Surrogate-model predictions

crystal	method	remark	interfacial work of separation [J m-2]
NbBO4(100) [I4_1/amd] deposited on ScNiBi(110) [F-43m]	ML-estimated r2SCAN+rVV10	-	1.29
Ir(100) [Fm-3m] deposited on Mo5Si3(100) [I4/mcm]	ML-estimated r2SCAN+rVV10	-	5.68
SiC(110) [F-43m] deposited on NaI(100) [Fm-3m]	ML-estimated r2SCAN+rVV10	-	0.69
Y2C(0001) [R-3m] deposited on WB(001) [I4_1/amd]	ML-estimated r2SCAN+rVV10	-	3.59
Fm-3m Ir(111) on R-3c LaAlO3(0001)	ML-estimated r2SCAN+rVV10	this method failed a lab check: work of separation	1.14
P63/mmc Ta2GaC(0001) on P-31c Ti6O(10-10)	ML-estimated r2SCAN+rVV10	-	4.36
VN(100) [Fm-3m] deposited on MgGeAs2(100) [I-42d]	ML-estimated r2SCAN+rVV10	this method failed a lab check: work of separation	1.26
R-3c NdAlO3(0001) on C2/c CaAl4O7(100)	ML-estimated r2SCAN+rVV10	-	2.09